Estimates, from a fitted model

# ML-estimated average atomic volume [Å³ per atom]; ML-estimated bulk modulus [GPa]; ML-estimated thermal conductivity [W/(m K)]
lithium gallium sulfide (Li4Ga6S11) | 20.4 43.8 5.2
LiSi2GdO6 | 11.56 108 3.2
calcium lithium ruthenium oxide (Ca3LiRuO6) | 11.94 115 2.8
tetragonal PrAsS4 (#142) | 24.2 42.7 1.5
MoCr2SeO7 | 13.36 70 2.8
Br10C19O9Pd2 | 19.62 8.9 2.2
hexagonal RbHgNO3Cl2 (#194) | 20.4 16.9 0.59
Sc2GeN | 15.29 134 28
YbV4Ga8 intermetallic | 15.65 113 3.8
Be2Sr3P4H10O20 | 10.29 57 1.4
orthorhombic Ag3IP2O6 (#19) | 15.54 48.6 0.61
LuAs2P | 20.0 75 6.6
FeK4SbO6 | 16.14 58 1.8
YBMoO6 | 11.63 116 3.9
CoH8C4Br2O2 | 11.89 12.0 1.6
W3Na2Se3O16 | 14.03 43.1 1.7